cubic CuBr(110)/cubic SrTe(100) was studied in ML-r2SCAN+rVV10, where its dipole potential step across the interface equals 1.1 eV.
monoclinic Y2Si2O7(110)/cubic GaAs(110), coincidence cell 2 was studied in ML-r2SCAN+rVV10, where its dipole potential step across the interface equals -1.0 eV.
Within ML-r2SCAN+rVV10, rhombohedral NaInS2(10-14)/monoclinic Ga2O3(100) is found to have a dipole potential step across the interface of -0.5 eV.
hexagonal Hf(10-10)/sillenite Bi12GeO20(100) was studied in ML-r2SCAN+rVV10, where its dipole potential step across the interface equals 0.1 eV.
I4/mmm K2MgH4(001) on P63/mmc Na3P(0001) was studied in ML-r2SCAN+rVV10, where its dipole potential step across the interface equals -0.7 eV.
Within ML-r2SCAN+rVV10, tetragonal BaMoO4(101)/tetragonal SnF4(001) is found to have a dipole potential step across the interface of -1.2 eV.
Within ML-r2SCAN+rVV10, orthorhombic Na2PtO2(011)/tetragonal SmSF(001) is found to have a dipole potential step across the interface of -2.1 eV.
Within ML-r2SCAN+rVV10, pyrite-type PdSb2(110)/ferroelectric orthorhombic HfO2(100), coincidence cell 4 is found to have a dipole potential step across the interface of -0.3 eV.
Within ML-r2SCAN+rVV10, hexagonal Zr5Ge3(10-10)/orthorhombic Sr2SnS4(010) is found to have a dipole potential step across the interface of 0.9 eV.
Within ML-r2SCAN+rVV10, R3m InGaZnO4(11-20) on P63mc MgTe(11-20), fit 3 is found to have a dipole potential step across the interface of -1.0 eV.
Within ML-r2SCAN+rVV10, cubic GeTe(110)/GaSe(0001) (P6_3/mmc) is found to have a dipole potential step across the interface of 0.1 eV.
Within ML-r2SCAN+rVV10, tetragonal SrWO4(001)/hexagonal SrCuAs(10-10) is found to have a dipole potential step across the interface of -0.5 eV.
Within ML-r2SCAN+rVV10, cubic CoAl(110)/cubic BaF2(111) is found to have a dipole potential step across the interface of 2.0 eV.
Within ML-r2SCAN+rVV10, orthorhombic MoO3(100)/orthorhombic BaTiO3(010) is found to have a dipole potential step across the interface of 0.6 eV.
cubic TiCoSb(110)/orthorhombic Rh2O3(001) was studied in ML-r2SCAN+rVV10, where its dipole potential step across the interface equals -1.5 eV.
Within ML-r2SCAN+rVV10, monoclinic Ba3As14(010)/monoclinic Ga2O3(100) is found to have a dipole potential step across the interface of -0.2 eV.